Estimates, from a fitted model

# ML-estimated highest optical phonon frequency [cm⁻¹]; ML-estimated coefficient of thermal conductivity [W/m·K]; ML-estimated shear modulus [gigapascals]; ML-estimated Debye temperature θ_D [K]
ZrSe$_{1.7}$Te$_{0.3}$, 255, 3.00, 23.1, 214
BIrSeIBr$_{3}$, 827, 1.10, 8.3, 125
AuSe$_{2}$F, 321, 1.18, 14.6, 164
LiAuSi$_{2}$, 458, 30.3, 39.9, 315
Ca$_{3}$Ce$_{4}$Se$_{3}$S$_{6}$, 303, 1.68, 29.4, 272
Cu$_{2}$SrWO$_{6}$, 895, 2.02, 49.0, 357
CuNi(SO$_{4}$)$_{2}$, 1288, 3.24, 38.2, 438
Bi$_{3}$N$_{3}$Cl$_{4}$O$_{7}$, 1370, 0.93, 12.2, 176
HSc$_{0.8}$In$_{0.2}$O$_{2}$, 2103, 3.13, 54, 551
MnRu, 205, 38.5, 104, 420
Na9GaAgSb3S11, 374, 0.64, 12.7, 234
NaTe$_{2}$, 175, 0.77, 8.9, 153